ML estimates for known or invented materials (not calculations)

Ti₅FeRh₂ (P4̄m2, tetragonal); ML-r2SCAN; elastic modulus c11 269 GPa
MgRh₄Zn₂Ge (P4/mmm, tetragonal); ML-r2SCAN; elastic modulus c11 318 GPa
Sc₃P₂S (P3̄m1, trigonal); ML-r2SCAN; elastic modulus c11 197 GPa
Ca₄BiAs₂P (P2/m, monoclinic); ML-r2SCAN+rVV10; elastic modulus c11 87 GPa
Sr₃Ca₃Al₄Si₈ (Pmn2₁, orthorhombic); ML-r2SCAN; elastic modulus c11 117 GPa
O₅Pb₃P (P6₃/mcm, hexagonal); ML-r2SCAN; elastic modulus c11 78 GPa
ordered Sn₀.₈Si₀.₂O₂ (P2₁, monoclinic); ML-r2SCAN; elastic modulus c11 336 GPa
NdAu₂Rh (Fm3̄m, cubic); ML-r2SCAN; elastic modulus c11 148 GPa
ZnAgNi₆ (P4/mmm, tetragonal); ML-r2SCAN; elastic modulus c11 242 GPa
ordered Mn₄In₀.₅Ga₀.₅ (I4/mmm, tetragonal); ML-r2SCAN; elastic modulus c11 129 GPa
BaAg(CO₃)₂ (C2/c, monoclinic); ML-r2SCAN; elastic modulus c11 95 GPa
Ti₂InSnSb₂Au (R3̄m, rhombohedral); ML-r2SCAN; elastic modulus c11 125 GPa
Rh₅Pd (Cmmm, orthorhombic); ML-r2SCAN; elastic modulus c11 405 GPa
Ti₂InBi₅N₂ (Pm3̄m, cubic); ML-r2SCAN; elastic modulus c11 130 GPa
Ba₄ZrAs₄ (P4₂/nmc, tetragonal); ML-r2SCAN+rVV10; elastic modulus c11 59 GPa
CrCl₃·6H₂O (C2/c, monoclinic); ML-r2SCAN+U; elastic modulus c11 31 GPa
NiRhPd (I4mm, tetragonal); ML-r2SCAN; elastic modulus c11 358 GPa
Mg₅Rh₄Pd (P4/mmm, tetragonal); ML-r2SCAN; elastic modulus c11 191 GPa
PtS (platinous sulfide) (P4₂/mmc, tetragonal); ML-r2SCAN; elastic modulus c11 217 GPa
Ag2MnCuS4 (I-4); ML-r2SCAN and HSE06; elastic modulus c11 79 GPa
Bi7RhSi8O28 (P1); ML-r2SCAN; elastic modulus c11 145 GPa
HoOs6Sn6 (P6/mmm); ML-r2SCAN; elastic modulus c11 296 GPa
KNa₃PbO₄ (P1̄, triclinic); ML-r2SCAN; elastic modulus c11 78 GPa
MgSc₄Co₈Pt₂Rh (P4/nmm, tetragonal); ML-r2SCAN; elastic modulus c11 218 GPa